## BaLaSi₄ (Pbcm)
ML-r2SCAN results
electronic density of states at the Fermi level N(EF): 0.415 per eV per atom

## Ca₈Nb₂Hf (C2/m)
ML-r2SCAN results
electronic density of states at the Fermi level N(EF): 0.83 per eV per atom